Compound	Space group	System	Method	Remark	Result
rhombohedral Ti3In2N	R3m, #160	(11-20) facet	ML-r²SCAN	-	work function 3.81 eV
hexagonal Li2ZnGeC6	P-6m2, #187	-	ML-r²SCAN	-	formation energy -0.03 eV per atom
a-(SiO2)0.36(GeO2)0.33(ZrO2)0.31	-	-	ML-r2SCAN+rVV10	a learned potential made the glass	formation energy -2.73 eV/atom
Bi2NiO5	Pbam	-	ML-HSE	-	estimated band gap 0.79 eV
amorphous Zr49P31Bi20 oxide	-	-	ML-r²SCAN	a learned potential made the glass	static dielectric constant 15.8
monoclinic NaZn4(BO3)3	P2/c, #13	neutral sodium vacancy defect (Vac_Na), Na-rich	ML-r²SCAN	-	formation energy 4.77 eV
monoclinic Ga3Ce8IrO18	P2_1/m, #11	(100) facet	ML-r²SCAN	-	ionization energy 3.03 eV
LiBe2Ge2	P4/nmm	(112) surface	ML-r²SCAN	-	work function 4.21 eV
trigonal CsLa3Hf4Sb2Te2O24	P-3, #147	at T = 300 K	ML-r²SCAN	-	isotopically pure lattice thermal conductivity 3.6 W/(m K)
tetragonal Eu2NiH5	I4mm, #107	-	ML-r²SCAN	-	shear modulus 36.2 GPa
monoclinic Al2TiBr8	C2/c, #15	-	ML-r2SCAN+U	-	formation energy -1.33 eV per atom
ErAu/SiGe(110) interface	-	-	ML-r²SCAN	-	interface energy 0.28 J/m²
rhombohedral LiSb3	R-3m, #166	(0001) facet	an ML model of the study of adsorption in HSE06+D4 (starting from r2SCAN's structures)	-	adsorption energy of H by HSE06+D4 0.36 eV
Pt3Si(10-1)/SrO2(001)	-	-	ML-r2SCAN+rVV10	this method failed a lab check	work of separation 1.45 J/m²
amorphous Al44Cr31Ge25 oxide	-	-	ML-r2SCAN with HSE06's shift	a learned potential made the glass; this method failed a lab check	estimated Tauc gap 3.91 eV
orthorhombic Sr5In6O14	Cmc2_1, #36	(010) facet	ML-r²SCAN	-	surface energy 1.01 J/m²
LaCoSn2	Cmcm	(111) surface	ML-RPBE	-	adsorption energy of H by RPBE -0.24 eV
InP/Hg0.1875Cd0.8125S0.6875Se0.3125 on InAs(110)	-	-	ML-HSE06 + SOC	this method failed a lab check	electron barrier from the first layer into the second -0.20 eV
hexagonal BaSrIn3Si4	P-62m, #189	-	ML-r²SCAN	-	bulk modulus 51.2 GPa
junction between InxGa1−xAs (x = 0.375) and InxGa1−xAs (x = 0.0625) grown on ZnS(110)	-	-	ML-HSE06 + SOC	this method failed a lab check	hole barrier from the first layer into the second 0.14 eV
interface between Y and a-HfSiO4, interfacial oxygen 7 nm⁻²	-	-	ML-r²SCAN	a learned potential made the glass	unrelaxed work of separation 2.90 J/m²
NaAlF4(010)/Ba2ZnAs2(010)	-	-	ML-r2SCAN+rVV10	this method failed a lab check	work of separation 0.45 J/m²
PdSi on diamond(001)	-	-	ML-r²SCAN	-	interface energy 3.91 J/m²
a-Tb0.9Y0.1O1.5 gate dielectric on InAlAs2	-	-	ML-r2SCAN with hybrid band edges	a learned potential made the glass; this method failed a lab check; 4f levels left out	electron barrier 1.51 eV